Estimated by a model fitted to DFT

1. ZnTe (space group F-43m), K interstitial directly beside the Al_Zn substitutional defect: ML-HSE06 binding energy for all-neutral constituents -0.17 eV
2. cubic GaSb, Ti replacing a Ga atom next to an extra, interstitial Co atom: surrogate HSE06 energy lowering upon pairing, Ti_Ga(+1) + Co_i(+1) → Ti_Ga–Co_i(+2) -0.19 eV
3. sinoite (Si2N2O), one As atom in place of a host N atom and B at a site normally held by Si on neighbouring sites: estimated HSE06 fixed-charge binding energy (q = -1) 0.64 eV
4. α-quartz SiO2 (space group P3221), one Be atom in place of a host Si atom next to Li at an interstitial site: ML-predicted HSE06 complex binding energy for total charge 0 1.85 eV
5. rutile SnO2 (space group P42/mnm), Ag_Sn substitutional defect and Cl occupying one O site side by side: surrogate HSE06 binding energy (positive if they attract) (Ag_Sn(-2) + Cl_O(+1) → Ag_Sn–Cl_O(-1)) 1.95 eV
6. baddeleyite (ZrO2), interstitial Cl next to interstitial F: ML-HSE06 neutral binding energy 1.85 eV
7. w-AlN, complex of cadmium on the aluminum site and a sodium interstitial: ML-HSE06 binding energy (positive if they attract) (Cd_Al(-1) + Na_i(+1) → Cd_Al–Na_i(0)) 0.78 eV
8. zincite (ZnO), Li on Zn's site next to interstitial N: ML-HSE06 complex binding energy, Li_Zn(-1) + N_i(+2) → Li_Zn–N_i(+1) 1.98 eV
9. monoclinic Ga2O3, Na on Ga's site next to S on O's site: estimated HSE06 fixed-charge binding energy (q = +4) 5.15 eV
10. monoclinic HfO2 (space group P21/c), interstitial Li atom next to a single Be interstitial: estimated HSE06 binding energy (positive if they attract) (Fermi level at mid-gap) -0.27 eV
11. Hf0.5Zr0.5O2 in hafnia's polar orthorhombic form, with Hf and Zr in alternate (001) planes, nearest-neighbour pair of the In-on-Hf substitution and a single C atom replacing Hf: ML-HSE06 energy released by the reaction C_Hf(+2) + In_Hf(-1) → C_Hf–In_Hf(+1) 0.83 eV
12. zinc-blende ZnSe, In_Zn substitutional defect in the first coordination shell of substitutional Na on the Zn site: ML-predicted HSE06 defect-pair binding energy for In_Zn(+1) + Na_Zn(-1) → In_Zn–Na_Zn(0) 0.39 eV